Estimates, from a fitted model

Columns: ML-estimated band gap [electron-volts]; ML-estimated highest optical mode frequency [meV]; ML-estimated formation enthalpy [eV/at.]
RhGe0.3S1.7 is 1.1 53 -0.58
Ho2Ba2C3Ge4N10 is 3.4 190 -0.72
Cu2ZnSn0.35Ge0.65S4 is 1.9 48 -0.57
La2CdSe4 is 1.9 26 -1.8
KNdAg3PSe6 is 1.9 47 -0.78
Al2FeTe5S2 is 0.8 52 -0.49
SnLu2S4 (Pnma) is 1.9 40 -1.7
NaCrSb2S6 is 1.1 47 -0.63